Approximate values: calculated results with some random noise added.

With approximate DFT (r2SCAN), the migration barrier along [0 1 0] for He migration by the interstitial mechanism in Al2O3 (C2/m, θ-phase, charge 0) is 1.1 eV.
As for migration of the Ti_Ag–v_Ag pair in fcc metallic silver, the vacancy–solute binding energy (positive values indicate attraction) with approximate DFT (r2SCAN) comes out at about -0.08 eV.
The predicted (2 0 1) in-plane migration barrier (upper bound) for Cl migration by the interstitial mechanism in Al2O3 (C2/m, θ-phase, charge -1), using approximate DFT (r2SCAN), is about 3.1 eV.
Here the W_sep for tetragonal Sr4As2O(001)/rhombohedral IrF3(10-11) is given by approximate r2SCAN+rVV10 as 2.9 J/m^2.
Approximate DFT (r2SCAN) metastable (-3/-4) thermodynamic transition level above the valence band edge for Si-site Ge next to Si-site Mg in beta-trisilicon tetranitride (remark: Ge_Si–Mg_Si(-4) has rearranged away from the named sites; some electrons of Ge_Si–Mg_Si(-4) may be the host's own; Ge_Si–Mg_Si(-4) may not be converged): about 3.84 eV.
Approximate DFT (r2SCAN) | F hopping between interstitial positions in monoclinic hafnium(IV) oxide (charge state +1) (remark: The r2SCAN search in 96 sites also met a path whose top is at only about 1.8 eV; At the highest saddle the closed shell isn't the lowest electronic state; If the spin changes on the way, to 2 unpaired electrons, the barrier in r2SCAN could be as low as 1.86 eV; If the spin changes on the way, to 2 unpaired electrons, the barrier in HSE06 could be as low as 2.31 eV) | upper bound on the 3D migration barrier | 3.02 eV
In this work, the (+2/+1) thermodynamic transition level above the valence band edge for C-site O next to a missing C atom in 3C-carborundum at the approximate DFT (r2SCAN) level is 0.99 eV.
Applied to N migration by the vacancy mechanism in Ge (Fd-3m, diamond-cubic, on Ge's site, paired with a vacancy of Ge, charge -2, unpaired electrons: 1) (remark: The search reached its limit of time before it had tried every likely hop, so a lower path is likelier than usual; r2SCAN's barrier changed by +0.30 eV from the smaller supercell to the larger, so it may not be converged in the cell's size; At the lowest form or the saddle a carrier is only weakly bound, and spreads over much of the supercell), approximate DFT (r2SCAN) gives the energy of the highest-lying transition state in which the impurity atom moves as 2.55 eV.
Using approximate hybrid DFT (HSE06), we find that the impurity transfer energy from bulk GaN to bulk AlN for carbon occupying the nitrogen site at the boundary between the AlN layer and the underlying GaN(0001) (areal density 2.85 × 10¹⁴ cm⁻²) is 0.9 eV.
Estimated ΔE_v (La2O3 relative to LaN) for the trigonal La2O3(01-11)/cubic LaN(100) heterojunction (approximate r2SCAN+rVV10 with HSE06 band edges): -2.7 eV.
System: Ga for Si in plane 2 (site 3, with 4 Si as neighbours) at a contact of amorphous Ti0.50Si0.50 on Si, sample 22; functional: approximate r2SCAN (VASP, relaxed, k points: 4); dopant segregation energy referenced to the bulk: -0.63 eV.
According to approximate DFT (r2SCAN), the W_sep (unrelaxed) for crystalline Mo3AlN4 on amorphous ZrO2 (remark: a learned potential made the glass) equals about 2.67 J/m^2.
The ΔE_v (Ba3As2O8 relative to ZnF2) obtained with approximate r2SCAN+rVV10 with HSE06 band edges for the rhombohedral Ba3As2O8(01-12)/tetragonal ZnF2(100) heterojunction is 1.7 eV.
The entry for Si-site As next to Si-site Ga in low quartz (silicon(IV) oxide) records the approximate DFT (r2SCAN) (+1/0) thermodynamic transition level above the valence band edge as about 0.26 eV.
For Ti with Au in solid solution (850 K), approximate DFT (r2SCAN) gives the E_seg at the most stable site as about -0.46 eV.
Q: What is the approximate r2SCAN with HSE06 band edges φ_Bn for Ti4P3 on an AlGaN2(0001) substrate (remark: this method failed its lab check)? A: about 1.1 eV.
